Rough figures, taken from calculations and perturbed at random.

The value we adopt for the approximate DFT-r2SCAN free energy of grain boundary segregation of thallium in rhodium at 500 K is about -0.78 eV.
In this work, the binding energy E_b for N_O[2+] + Si_In[+] ⇌ (N_O–Si_In)[3+] (positive if bound) for a complex of a N dopant on an O site and a Si dopant on an In site in bixbyite indium oxide at the approximate DFT-HSE06 level is 1.32 eV.
When vacancy-mediated Si diffusion on the Ru sublattice in ruthenium is treated with approximate DFT-r2SCAN, the solute–vacancy pair binding energy (negative = repulsive) is 0.4 eV.
The valence band step from MoSSe to PtSe2 that approximate r2SCAN+rVV10 with HSE06 band edges assigns to MoSSe on PtSe2 (remark: this method failed a lab check: barrier for holes) is -0.20 eV.
For the valence band step from In0.5625Ga0.4375P to In0.1875Ga0.8125As of In0.1875Ga0.8125As/In0.5625Ga0.4375P on GaAs(110), approximate HSE06+SOC yields about 0.63 eV.
The entry for substitutional B on Si site 1 of plane 2, with 4 Si nearest neighbors, in sample 23 of an amorphous Ti0.50Si0.50 contact to Si records the approximate HSE06+SOC electron barrier height shift as about 0.22 eV.
Checked the approximate DFT-HSE06 binding energy E_b for C_O[6+] + Ti_In[+] ⇌ (C_O–Ti_In)[7+] (positive if bound) for a complex of a C dopant on an O site and a Ti dopant on an In site in bixbyite indium oxide (remark: C_O–Ti_In(+7) has rearranged away from the named sites; the host may rearrange around C_O–Ti_In(+7); C_O–Ti_In(+7) may not be converged; C_O(+6) may not be converged) and got about -0.9 eV.
This section concerns a complex of B on a lattice site and interstitial C in diamond (carbon), whose binding energy E_b for B_C[−] + C_i[0] ⇌ (B_C–C_i)[−] (positive if bound) in approximate DFT-r2SCAN is 0.70 eV.
The approximate DFT-r2SCAN functional places the metastable trap level E_t − E_v (4+/3+) for N on O's site next to Na on Zn's site in wurtzite ZnO (P63mc) (remark: N_O–Na_Zn(+4) may not be converged) at about -0.71 eV.
If approximate DFT-r2SCAN is used for Ni hopping between interstitial positions in lithium tantalate (#161, rhombohedral, charge state +2, unpaired electrons: 2), the resulting upper limit of the migration energy for three-dimensional diffusion is about 2.1 eV.
Here the trap depth E_c − E_t (+/2−) for a complex of a vacant Ga site and the H interstitial in IGZO (#10, ordered alloy) (remark: the host may rearrange around v_Ga–H_i(+1)) is given by approximate DFT-HSE06 as about 1.30 eV.
In this work, the trap depth E_c − E_t (2−/3−) for Ge vacancy in rutile GeO2 (P42/mnm) (remark: v_Ge can rearrange into a lower defect) at the approximate DFT-HSE06 level is 1.72 eV.
With approximate DFT-HSE06, the migration barrier in all three dimensions for Zr hopping between interstitial positions in lithium tantalate (#161, rhombohedral, charge state +4) (remark: The r2SCAN search in the smaller supercell gave a path whose top lies 0.2 eV above this path's highest saddle in that same cell; In r2SCAN the search met a form with two or more host atoms on other elements' sites, 1.7 eV under the path's top) is 4.07 eV.
For reference, the approximate HSE06+SOC electron barrier height shift for a-Ti0.50(Si,Ge)0.50/Si0.5Ge0.5 contact sample 13 with B incorporated on Ge site 3 (layer 1, neighbouring atoms: 3 Ti, 1 Ge, 1 Si) is 0.15 eV.
The value we adopt for the approximate DFT-r2SCAN lowest calculated energy vs. the NN pair (charge -3, separation 4.26 Å) of a complex of a N dopant on an O site and a Sr dopant on a Hf site in ordered Hf0.5Zr0.5O2 (#7, ordered alloy) is -0.2 eV.
Result for a WTe2/PbI2 van der Waals heterostructure, approximate r2SCAN+rVV10 with HSE06 band edges level, conduction band step from PbI2 to WTe2: about 0.72 eV.
